Estimated by a model fitted to DFT

crystal, theory, remark, work of separation (WoS) [J/m^2]
F-43m ZnS(110) on I-42d CuAlS2(101), ML-r²SCAN+rVV10, -, 0.5
orthorhombic Ir2Si(001) with a cubic niobium-tin(100) overlayer, ML-r²SCAN+rVV10, -, 4.3
orthorhombic lead bromide (101) with a rhombohedral RbTmS2(10-11) overlayer, ML-r²SCAN+rVV10, -, 0.6
body-centered cubic tungsten(111) with a hexagonal ZrNi3(0001) overlayer, ML-r²SCAN+rVV10, -, 4.3
tetragonal iron platinum (001) with a tetragonal VNi3(001) overlayer, ML-r²SCAN+rVV10, -, 5.6
hexagonal copper(II) sulfide (0001) with an orthorhombic titanium digermanide (010) overlayer, ML-r²SCAN+rVV10, -, 1.2
hexagonal manganese telluride (0001) with a cubic nickel monoaluminide (110) overlayer, ML-r²SCAN+rVV10, this method failed a lab check: work of separation, 1
cubic gallium phosphide (110) with a cubic zirconium nitride (100) overlayer, ML-r²SCAN+rVV10, this method failed a lab check: work of separation, 1.3
P4/mmm CuAu(001) on Pm-3m ZrRh3(100), ML-r²SCAN+rVV10, -, 4
tetragonal Ir3Si(101) with an orthorhombic Pd3S(001) overlayer, ML-r²SCAN+rVV10, -, 2.7
face-centered cubic thorium(111) with a MgCu2-type ZrW2(110) overlayer, ML-r²SCAN+rVV10, -, 3.5
cubic cesium hydride (100) with a face-centered cubic rhodium(111) overlayer, ML-r²SCAN+rVV10, this method failed a lab check: work of separation, 1.5
Pm-3m ScPt(111) on R-3m Ti5Al2C3(0001), ML-r²SCAN+rVV10, -, 3.6
Pnma HfSi(001) on P-6m2 WC(11-20), ML-r²SCAN+rVV10, -, 3.5
orthorhombic Ti9Se2(010) with a bct indium(001) overlayer, ML-r²SCAN+rVV10, -, 1.9
I41md NbP(101) on Cmc21 BaMgF4(010), ML-r²SCAN+rVV10, this method failed a lab check: work of separation, 0.5